Estimated by a model fitted to DFT

crystal & method & remark & interfacial work of separation [J/m2] \\
\hline
hexagonal PdTe(101̄1) on hexagonal AuSn(101̄1) & ML-predicted r2SCAN+rVV10 & - & 1.53 \\
monoclinic CoGe(100) on tetragonal CoSn₂(101) & ML-predicted r2SCAN+rVV10 & - & 2.22 \\
face-centered cubic Pt(100) on cubic La₂O₃(110) & ML-predicted r2SCAN+rVV10 & this method failed a lab check: work of separation & 1.44 \\
Ni(001) on TiSi(001) (FeB structure) & ML-predicted r2SCAN+rVV10 & this method has passed no lab check, and failed one on pairs that react & 4.15 \\
orthorhombic AlTaO₄(010) on hexagonal MoSe₂(0001) & ML-predicted r2SCAN+rVV10 & - & 0.37 \\
hexagonal WC(112̄0) on cubic BaF₂(111) & ML-predicted r2SCAN+rVV10 & this method failed a lab check: work of separation & 0.85 \\
tetragonal CrO₂(101) on cubic Ir(111) & ML-predicted r2SCAN+rVV10 & - & 2.12 \\
film of Ce(001) on Al₂O₃(100) (β-gallia structure) & ML-predicted r2SCAN+rVV10 & this method failed a lab check: a work of adhesion's change between two substrates & 0.93 \\
hexagonal WB₂(101̄2) on orthorhombic CuSe₂(001) & ML-predicted r2SCAN+rVV10 & - & 2.51 \\
cubic Laves phase NdMg₂(111) on cubic LaH₂(111) & ML-predicted r2SCAN+rVV10 & - & 1.29 \\
orthorhombic ZrSi(001) on monoclinic ZrO₂(111̄) & ML-predicted r2SCAN+rVV10 & this method failed a lab check: work of separation & 1.51 \\
B2 NdZn(100) on hexagonal CdSe(101̄0) & ML-predicted r2SCAN+rVV10 & this method failed a lab check: work of separation & 1.63 \\
α-Ta(110) on rhombohedral RbLaSe₂(0001) & ML-predicted r2SCAN+rVV10 & this method failed a lab check: work of separation & 0.29 \\
orthorhombic PtSi(011) on tetragonal TaRu(110) & ML-predicted r2SCAN+rVV10 & - & 3.77 \\
α-Ti₃AlC₂(0001) on hexagonal SrPd₅(101̄0) & ML-predicted r2SCAN+rVV10 & - & 5.03 \\
tetragonal Tb₂O₂Te(101) on cubic Si(110) & ML-predicted r2SCAN+rVV10 & - & 1.19 \\
hexagonal Ti₂AlC(0001) on Chevrel-phase Mo₃Te₄(101̄1) & ML-predicted r2SCAN+rVV10 & - & 2.64 \\
α-Tl(101̄0) on zinc-blende AgI(110) & ML-predicted r2SCAN+rVV10 & this method failed a lab check: work of separation & 0.47 \\
film of Na(110) on Ta₂Si(112) (CuAl2 structure) & ML-predicted r2SCAN+rVV10 & this method has passed no lab check, and failed one on pairs that react & 1.39 \\
film of TiAl(101) on VSi₂(112̄1) (C40 structure) & ML-predicted r2SCAN+rVV10 & this method has passed no lab check, and failed one on pairs that react & 3.53 \\
cubic ScPt(110) on cubic HfW₂(110) & ML-predicted r2SCAN+rVV10 & - & 3.61 \\
cubic Pd₁₆S₇(110) on rutile-type CoF₂(100) & ML-predicted r2SCAN+rVV10 & this method failed a lab check: work of separation & 0.84 \\
Be(0001) on B-ended AlB2(0001) (aluminium diboride structure) & ML-predicted r2SCAN+rVV10 & this method has passed no lab check, and failed one on pairs that react & 3.04 \\
film of Re(0001) on RuO₂(101) (rutile structure) & ML-predicted r2SCAN+rVV10 & this method has passed no lab check, and failed one on pairs that react & 3.48 \\
rhombohedral Sb(0001) on hexagonal SrPd₅(101̄0) & ML-predicted r2SCAN+rVV10 & - & 2.35 \\
I4/mmm Hf3Te2(001) on R-3 La4Ti3O12(10-14) & ML-predicted r2SCAN+rVV10 & this method failed a lab check: work of separation & 0.36 \\
MAX-phase Ti₂GaN(0001) on hexagonal Ru₂B₃(101̄1) & ML-predicted r2SCAN+rVV10 & - & 6.01 \\
film of Y(0001) on ZrSi₂(001) (C49 structure) & ML-predicted r2SCAN+rVV10 & this method has passed no lab check, and failed one on pairs that react & 2.78 \\
hexagonal Tc(101̄0) on tetragonal Ba₂Nb₅O₉(001) & ML-predicted r2SCAN+rVV10 & - & 2.23 \\
cubic SrMg(100) on tetragonal Ca₄Sb₂O(001) & ML-predicted r2SCAN+rVV10 & this method failed a lab check: work of separation & 0.69 \\
Pm-3m CuAu3(100) on P63/mmc Tc(10-10) & ML-predicted r2SCAN+rVV10 & - & 3.94 \\
D03 Fe₃Si(111) on rhombohedral RbSmS₂(0001) & ML-predicted r2SCAN+rVV10 & this method failed a lab check: work of separation & 0.34 \\